At the ML-HSE06 level, Zn3Ge2O7 (space group Cmc21) shows a clamped-ion dielectric permittivity ε(∞) of 4.0.
According to ML-HSE06, KTP-type KVO$_{5}$P has a clamped-ion dielectric permittivity ε(∞) of 3.0.
According to ML-HSE06, UScO$_{4}$ (space group Cmmm, orthorhombic) has a clamped-ion dielectric permittivity ε(∞) of 4.5.
According to ML-HSE06, Lu$_{3}$TbSe$_{4}$Cl$_{3}$F (space group P1, triclinic) has a clamped-ion dielectric permittivity ε(∞) of 4.5.
According to ML-r²SCAN, ordered Cs$_{4}$Rb$_{0.5}$Na$_{0.5}$Te$_{2}$Br$_{2}$ (space group Cmmm, orthorhombic) has an ion-clamped dielectric constant (r²SCAN) of 3.4.
According to ML-HSE06, ordered Hg$_{0.75}$Cd$_{0.25}$O (space group C2, monoclinic) has a clamped-ion dielectric permittivity ε(∞) of 5.0.
According to ML-HSE06, Al$_{3}$BO$_{6}$ (space group I4, tetragonal) has a clamped-ion dielectric permittivity ε(∞) of 2.8.
According to ML-r²SCAN, Bi$_{2}$Li$_{10}$Fr$_{5}$SbO$_{15}$ (space group P$\bar{1}$, triclinic) has a clamped-ion dielectric permittivity ε(∞) of 3.6.
At the ML-HSE06 level, NbTaZnO$_{6}$ (space group Cm, monoclinic) shows a clamped-ion dielectric permittivity ε(∞) of 4.6.
At the ML-r²SCAN level, Ag$_{3}$SbSe$_{2}$S$_{2}$ (space group Pc, monoclinic) shows an ion-clamped dielectric constant (r²SCAN) of 9.
At the ML-HSE06 level, ordered Al$_{2}$GeTe$_{0.25}$Se$_{0.75}$ (space group I$\bar{4}$2d, tetragonal) shows a clamped-ion dielectric permittivity ε(∞) of 9.
At the ML-r²SCANh level, NbLuO$_{4}$ (space group P2/c, monoclinic) shows a clamped-ion dielectric permittivity ε(∞) of 4.5.
According to ML-r²SCAN, TiO$_{4}$Se (space group C2/m, monoclinic) has a clamped-ion dielectric permittivity ε(∞) of 4.8.
According to ML-r²SCAN+U and HSE06, MoKCs$_{2}$F$_{6}$ (space group P$\bar{1}$, triclinic) has a clamped-ion dielectric permittivity ε(∞) of 2.2.
According to ML-r²SCAN+U and HSE06, Mo$_{3}$Ga$_{2}$O$_{12}$ (space group Pbcn, orthorhombic) has a clamped-ion dielectric permittivity ε(∞) of 3.1.
According to ML-HSE06, In$_{5}$Zn$_{4}$Sc$_{3}$Te$_{3}$Se$_{13}$ (space group P1, triclinic) has a clamped-ion dielectric permittivity ε(∞) of 6.6.
According to ML-r²SCAN, Dy2SnSe5 (space group Pbam) has a clamped-ion dielectric permittivity ε(∞) of 11.
According to ML-HSE06, BeMg$_{4}$O$_{5}$ (space group P$\bar{1}$, triclinic) has a clamped-ion dielectric permittivity ε(∞) of 3.0.
At the ML-r²SCAN+U and HSE06 level, Mn$_{2}$LiO$_{3}$ (space group P1, triclinic) shows a clamped-ion dielectric permittivity ε(∞) of 5.1.
At the ML-HSE06 level, PtSn$_{3}$Ni$_{2}$S$_{9}$O$_{3}$ (space group P2$_{1}$/c, monoclinic) shows a clamped-ion dielectric permittivity ε(∞) of 7.6.
According to ML-r²SCAN, TiY$_{2}$Li$_{2}$S$_{5}$O$_{2}$ (space group P$\bar{1}$, triclinic) has an ion-clamped dielectric constant (r²SCAN) of 6.2.
At the ML-r²SCAN level, Bi$_{8}$Y$_{10}$O$_{27}$ (space group P1, triclinic) shows an ion-clamped dielectric constant (r²SCAN) of 4.6.
According to ML-r²SCAN, Y4AlGaN6 (space group C2/m) has a clamped-ion dielectric permittivity ε(∞) of 7.1.
At the ML-HSE06 level, InCdLa$_{3}$S$_{7}$ (space group P6$_{3}$, hexagonal) shows a clamped-ion dielectric permittivity ε(∞) of 6.3.
At the ML-HSEsol level, Tl$_{8}$La$_{7}$BSe$_{14}$S$_{2}$ (space group F222, orthorhombic) shows a clamped-ion dielectric permittivity ε(∞) of 7.5.
According to ML-r²SCAN, Cd$_{9}$ZnMg$_{2}$Se$_{12}$ (space group P$\bar{4}$3m, cubic) has a clamped-ion dielectric permittivity ε(∞) of 6.0.
According to ML-r²SCAN, BaSi(BO3)2 (space group R-3) has a clamped-ion dielectric permittivity ε(∞) of 3.0.
According to ML-HSE06, SnTl$_{2}$O$_{3}$ (space group P2$_{1}$/m, monoclinic) has a clamped-ion dielectric permittivity ε(∞) of 5.9.
According to ML-HSE06, GaCa$_{2}$SbO$_{6}$ (space group P2$_{1}$/c, monoclinic) has a clamped-ion dielectric permittivity ε(∞) of 3.7.
At the ML-PBEsol+U level, MoKOCl$_{4}$ (space group P2$_{1}$/c, monoclinic) shows a clamped-ion dielectric permittivity ε(∞) of 3.1.
At the ML-r²SCAN level, ordered Sn$_{0.5}$Ge$_{0.5}$Se (space group Pmc2$_{1}$, orthorhombic) shows an ion-clamped dielectric constant (r²SCAN) of 14.
According to ML-HSE06, C$_{14}$H$_{20}$N$_{2}$O$_{3}$ (space group C2, monoclinic) has a clamped-ion dielectric permittivity ε(∞) of 2.6.